Machine-learning estimates, not calculations

1. AlF₃ (0001) covered by hexagonal Co (101̄1): surrogate r²SCAN+rVV10 (remark: this method failed a lab check: work of separation) ideal work of separation 0.47 J/m²
2. anti-rutile-structured Ti₂N (111) with a Sc (0001) overlayer: surrogate r²SCAN+rVV10 (remark: this method has passed no lab check, and failed one on pairs that react) ideal work of separation 3.01 J/m²
3. GaP (110) covered by ErMg (111): surrogate r²SCAN+rVV10 (remark: this method failed a lab check: work of separation) ideal work of separation 2.33 J/m²
4. SrTiO₃ (100) covered by HoS (100): surrogate r²SCAN+rVV10 (remark: this method failed a lab check: work of separation) ideal work of separation 2.58 J/m²
5. Tl(0001) on ZrSi(111) (FeB structure): surrogate r²SCAN+rVV10 (remark: this method has passed no lab check, and failed one on pairs that react) ideal work of separation 1.38 J/m²
6. Au (100) covered by ScAl₃ (100): surrogate r²SCAN+rVV10 ideal work of separation 3.46 J/m²
7. LuNiSb (100) covered by NbC (100): surrogate r²SCAN+rVV10 (remark: this method failed a lab check: work of separation) ideal work of separation 1.89 J/m²
8. P-3m1 Ni2In3(0001) on Fm-3m CeO2(111): surrogate r²SCAN+rVV10 (remark: this method failed a lab check: work of separation) ideal work of separation 0.92 J/m²
9. GaS (0001) covered by Ge₂Sb₂Te₅ (0001): surrogate r²SCAN+rVV10 ideal work of separation 0.22 J/m²
10. Ba₂ZnBi₂ (011) covered by Y₃GaO₆ (110): surrogate r²SCAN+rVV10 ideal work of separation 0.9 J/m²
11. LaOF (001) covered by LaS (100): surrogate r²SCAN+rVV10 (remark: this method failed a lab check: work of separation) ideal work of separation 1.49 J/m²
12. FeSi-structured RhSi (001) with a Tl (0001) overlayer: surrogate r²SCAN+rVV10 (remark: this method has passed no lab check, and failed one on pairs that react) ideal work of separation 1.47 J/m²
13. Ba₃MgNb₂O₉ (0001) covered by CsCuO (110): surrogate r²SCAN+rVV10 ideal work of separation 1.07 J/m²
14. P4/nmm ZrS(001) on Pm-3m TmAu(110): surrogate r²SCAN+rVV10 ideal work of separation 1.45 J/m²
15. DyNiSb (110) covered by Cu₂SnTe₃ (010): surrogate r²SCAN+rVV10 (remark: this method failed a lab check: work of separation) ideal work of separation 1.43 J/m²
16. Ti₃InN (100) covered by ErSb (100): surrogate r²SCAN+rVV10 ideal work of separation 2.74 J/m²
17. tetragonal PbTiO₃ (100) covered by ThCl₄ (001): surrogate r²SCAN+rVV10 ideal work of separation 0.57 J/m²
18. WSi₂ (101) covered by LaCuO₃ (112̄0): surrogate r²SCAN+rVV10 ideal work of separation 3.58 J/m²
19. HgIn (112̄0) covered by Ra (110): surrogate r²SCAN+rVV10 ideal work of separation 1.44 J/m²
20. Sr₂Ge (100) covered by Ru (101̄1): surrogate r²SCAN+rVV10 (remark: this method failed a lab check: work of separation) ideal work of separation 1.93 J/m²
21. LaOF (101) covered by ScB₂ (112̄0): surrogate r²SCAN+rVV10 (remark: this method failed a lab check: work of separation) ideal work of separation 1.37 J/m²
22. Ba₄Sb₂O (001) covered by hexagonal MoS₂ (0001): surrogate r²SCAN+rVV10 ideal work of separation 0.49 J/m²
23. orthorhombic perovskite-structured CaZrO₃ (001) with a Sr (001) overlayer: surrogate r²SCAN+rVV10 (remark: this method failed a lab check: a work of adhesion's change between two substrates) ideal work of separation 0.77 J/m²
24. AlTi₄N₃ (0001) covered by YPt₂ (111): surrogate r²SCAN+rVV10 ideal work of separation 4.78 J/m²